Machine-learning estimates for real and hypothetical materials (not calculations)

Formula  Space group  Case  Functional  Remark  Result
(001) TaPt4Ga3 surface  No. 59  -  ML-RPBE  -  DFT (RPBE) adsorption energy for S* -0.58 eV
Nb3GeB  No. 63  -  ML-r2SCAN meta-GGA  -  plasma frequency ωp 2.99 eV
zinc blende MgS  -  As-on-S substitution  an ML model of the study of a defect (r2SCAN, against HSE06's band edges)  further charges may be stable  defect formation energy at mid-gap under the most favorable growth conditions 1.60 eV
Mn2GeSe6  No. 12  -  ML-r2SCAN+rVV10  without LO-TO splitting  highest phonon wavenumber at q = 0 (without LO–TO splitting) 295 cm-1
LiHf8TaAl  No. 8  -  ML-r2SCAN meta-GGA  -  bulk modulus K 104 GPa
melt-quenched amorphous Al0.5La0.27Ge0.23O1.61  -  -  ML-r2SCAN+rVV10  a learned potential made the glass  mass density 4.46 g/cm³
(101) Ti8Sc surface  No. 139  -  ML-r2SCAN meta-GGA  -  electron work function 3.55 eV
crystalline PbIn on amorphous Al2O3, with 4.5 interfacial O atoms per nm²  -  -  ML-r2SCAN meta-GGA  a learned potential made the glass; this method failed a lab check  eWF 4.92 eV
interface of In0.375Ga0.625As0.8125P0.1875 with In0.625Al0.1875Ga0.1875As0.5Sb0.5 on a (001) In0.1875Al0.8125As substrate  -  -  ML-HSE06 + SOC  this method failed a lab check  VBO (In0.375Ga0.625As0.8125P0.1875 relative to In0.625Al0.1875Ga0.1875As0.5Sb0.5) -0.71 eV
V3W on amorphous HfO2, with 4.5 interfacial O atoms per nm²  -  -  ML-r2SCAN meta-GGA  a learned potential made the glass  rigid work of separation 3.52 J/m2
SrRhSb2  No. 63  -  ML-r2SCAN, quasi-harmonic to first order  -  average linear CTE at 300 K (r2SCAN) 13.3 10⁻⁶/K
CoAl(110) on Pt-ended PtCoO2(0001) (delafossite structure)  -  -  ML-r2SCAN+rVV10  this method failed a lab check  ideal work of separation 5.54 J/m2
Yb3Ru2Cd3  No. 189  -  ML-r2SCAN meta-GGA  -  estimated energy band gap 0.00 eV
TiMn2Al4  No. 139  Ti and Al on each other's sites, charge: 0  ML-r2SCAN meta-GGA  -  site-exchange energy for two neighboring atoms 1.17 eV
amorphous SiO2/HfO2 stack with an oxide layer whose cations are 50% europium and 50% tin  -  -  ML-r2SCAN meta-GGA  a learned potential made the glass; this method failed a lab check; the HfO2 is largely crystalline  ΔVT -0.243 V
BaP2TeO8  No. 12  O vacancy (V_O) diffusion, ion charge: -2, path: the easiest  ML-HSE06 on a learned potential's paths  -  migration barrier 0.68 eV